| Formula | Space group | Functional | Remark | Predicted band gap [eV] |
|---|---|---|---|---|
| La4CoC | P2/m | ML-r²SCAN+rVV10 | - | 0.00 |
| Ca2Nd16SiC2O27 | I-4 | ML-r²SCAN | 4f levels left out | 3.43 |
| orthorhombic thorium diarsenide (ThAs2) | Pnma | ML-r²SCAN | - | 0.00 |
| orthorhombic Pt5PdCr2 | Pbam | ML-r²SCAN | - | 0.00 |